Surrogate-model predictions

estimated HSE06 run on wurtzite GaN, N_i interstitial beside an extra, interstitial Li atom finished: stabilization energy of the pair in Li_i(+1) + N_i(+1) → Li_i–N_i(+2) = -0.36 eV